Surrogate-model predictions

- rhombohedral lanthanum aluminate (R-3c), sulfur–tin defect pair (S_O–Sn_La): ML-estimated HSE06 (remark: shallow levels aren't counted) (7+/5+) transition level above the valence band 0.29 eV
- monoclinic hafnium oxide, calcium–manganese defect pair (Ca_Hf–Mn_i): ML-estimated HSE06 E_bind for Fermi energy at mid-gap (> 0 is attractive) 1.41 eV
- c-silicon, fluorine–nickel defect pair (F_i–Ni_i): ML-HSE06 E_bind for Fermi energy at the valence band edge (> 0 is attractive) 0.21 eV
- cubic boron arsenide, sodium–tin defect pair (Na_B–Sn_B): ML-HSE06 (remark: shallow levels aren't counted) (+/0) donor level above the valence band 0.5 eV